Learned estimates of DFT results for possibly hypothetical materials

[ML-r2SCAN+rVV10 with HSE06 band edges] cubic InSb (space group F-43m, #216), Eu_In (remark: further charges may be stable): transition level above valence band (+1/0) = 0.01 eV
[ML-HSE06+SOC] Cd0.75Mg0.25S0.3125Se0.625Te0.0625/AlAs1−xSbx (x = 0.875), strained to AlAs0.125Sb0.875 (110) (remark: this method failed a lab check): electron barrier from the first layer into the second = 1.11 eV
[ML-DFT-HSE06] monoclinic YAgSSe (space group P2_1, #4): electronic permittivity = 6.94
[ML-r2SCAN+rVV10] monoclinic Tl2Pb3Br8 (space group C2/m, #12): formation energy = -0.97 eV per atom
[ML-DFT-r2SCAN] tetragonal MnFeBi (space group P4/nmm, #129) (remark: without LO-TO splitting): highest zone-center phonon = 233 cm⁻¹
[ML-r2SCAN+rVV10 with HSE06 band edges] tetragonal TaP(101)/trigonal TiS2(0001) interface (remark: this method failed a lab check): electron barrier = 0.24 eV
[ML-r2SCAN+U] monoclinic RbPuCr2O8 (space group C2/m, #12): estimated band gap = 0.73 eV
[ML-DFT-HSE06] triclinic Li4Mg24Zn8Hf3O40 (space group P1, #1): estimated band gap = 4.72 eV